ML estimates for real and hypothetical materials (not simulated directly).

Calculations on the (112) surface of Re10Si (C2/m) with ML-DFT (r2SCAN) yield a surface energy γ of 2.94 J m⁻².
With ML-DFT (r2SCAN), we obtain for La4MgTlZn5Pb2 (P4/mmm) a predicted band gap of 0.00 eV.
With ML-DFT (r2SCAN), we obtain for GaV3O6 (R-3) a shear modulus of elasticity of 90 GPa.
Calculations on the (100) surface of RbCsHfSe3 (P2_1/m) with ML-r2SCAN+rVV10 yield an ionization potential (IP) of 2.74 eV.
Calculations on Pt with Zr in solid solution (650 K) with ML-DFT (r2SCAN) yield an intergranular segregation free energy of -0.17 eV.
Calculations on the Al0.3125Ga0.6875As0.8125P0.1875/In0.625Al0.375As0.375P0.625 heterojunction (substrate: InP(001)) with ML-HSE06 + spin-orbit coupling (remark: this method failed a lab check) yield a CBO (In0.625Al0.375As0.375P0.625 relative to Al0.3125Ga0.6875As0.8125P0.1875) of 0.05 eV.
With ML-HSE06 + spin-orbit coupling, we obtain for the In0.3125Al0.4375Ga0.25As0.8125Sb0.1875/Ga0.125In0.875P heterojunction (substrate: InP(001)) (remark: this method failed a lab check) a VBO (In0.3125Al0.4375Ga0.25As0.8125Sb0.1875 relative to In0.875Ga0.125P) of 0.41 eV.
Calculations on the (101) surface of GdY4Fe5 (P4/m) with ML-DFT (r2SCAN) yield an E_vac − EF of 2.94 eV.